Approximate values from a learned model for materials that may not exist:

BeCu contact to Ge(110)
functional: ML-r²SCAN
interface energy: 1.20 J/m²

CrPt3 contact to AlP(001)
functional: ML-r²SCAN
interface energy: 0.04 J/m²

TaSi2 contact to GaN(10-10)
functional: ML-r²SCAN
interface energy: 1.91 J/m²

PdCoO2 contact to AlGaN2(0001)
functional: ML-r²SCAN
interface energy: -2.40 J/m²